ML estimates for real and hypothetical materials (not calculations):

We ran ML-r2SCAN+rVV10 on double-layer TaReSe₄ (remark: this method failed a lab check) and found that its work of separation is 0.350 J/m². When a neutral Cu vacancy in Sr6MgCu [Amm2] (Cu-rich) is calculated with ML-DFT (r2SCAN), the defect formation energy is 0.14 eV. We ran ML-r2SCAN, quasi-harmonic to first order on Ac₂Si₂O₇ [Fdd2] and found that its mean linear thermal expansion at 300 K by r2SCAN is 4.8 10⁻⁶/K. When TiGe₂(010) on a GeS(100) substrate is calculated with ML-r2SCAN+rVV10 (remark: this method failed a lab check), the work of separation is 0.64 J/m². When a-Si–La–B–O–N (22.7 at.% Si, 9.5 at.% La, 5.7 at.% B, 50.4 at.% O and 11.8 at.% N) is calculated with ML-r2SCAN with HSE06's shift (remark: a learned potential made the glass; this method failed a lab check), the predicted Tauc gap is 5.35 eV. When the (1-21) surface of Ba3MgFeMo2O11 [P1] (from the bulk band edges) is calculated with ML-hybrid DFT (HSE06), the ionization potential is 4.92 eV. We ran ML-hybrid DFT (HSE06) on Eu3Sb2MoO12 [P63] and found that its predicted band gap is 0.56 eV. We ran ML-r2SCAN with HSE06 band edges on the Mo₂B/SiGe(110) interface (remark: this method failed a lab check) and found that its electron barrier is 0.61 eV. When RhIrSb₂ [Pnnm] is calculated with ML-r2SCAN+rVV10, the predicted band gap is 0.00 eV. When HfN [P63/mmc] is calculated with ML-DFT (PBEsol), the resistivity at 300 K is 27.0 μΩ cm. When Cs2LiAgSeS [P2/m] is calculated with ML-HSE06+D3, the predicted band gap is 2.78 eV. When Au(111)/Ag₂SeO₄(011) is calculated with ML-r2SCAN+rVV10 with HSE06 band edges (remark: this method failed a lab check), the electron barrier is 0.80 eV. When Ac₂O₃(0001) on an Ag₃AsSe₃(112̄0) substrate is calculated with ML-r2SCAN+rVV10 (remark: this method failed a lab check), the work of separation is 0.64 J/m². When a neutral Ge vacancy in Cu2CdGeTe4 [I-42m] (Ge-rich) is calculated with ML-DFT (r2SCAN), the defect formation energy is 1.70 eV. We ran ML-r2SCAN+rVV10 with HSE06 band edges on t-HfO₂(100)/Lu₂Sn₂O₇(110) and found that its valence offset (film less substrate) is 0.24 eV. We ran an ML model of a dielectric-dependent hybrid + SOC on the YAl₀.₂₅In₀.₇₅O₃/PbSnO₃ heterojunction grown on PbHfO₃(001) (remark: this method failed a lab check) and found that its electron barrier from the first layer into the second is -1.44 eV.